Estimates, from a fitted model

# ML-estimated direct energy gap [eV]; ML-estimated atomic volume [Å³]; ML-estimated bandgap [electron volts]; ML-estimated energy of formation [eV/atom]
CeMoN<sub>3</sub> = 1.4 12.39 0.98 -1.09
N<sub>3</sub>WY = 2.5 14.26 2.02 -1.06
As3DyTe3 = 0.65 27.5 0.56 -0.59
Ag<sub>3</sub>Cs<sub>6</sub>I<sub>10</sub>Rb = 3.8 45.7 3.63 -1.35
Nd<sub>0.91</sub>Se<sub>1.6</sub>O<sub>0.4</sub> = 1.5 23.4 1.35 -2.18
LiO<sub>4</sub>Pt<sub>3</sub> = 0.73 11.03 0.73 -0.89
Cl<sub>12</sub>HfS<sub>2</sub> = 3.9 28.1 3.40 -0.87
Ru<sub>0.94</sub>Os<sub>0.06</sub>In<sub>2</sub> = 0.8 18.79 0.10 -0.14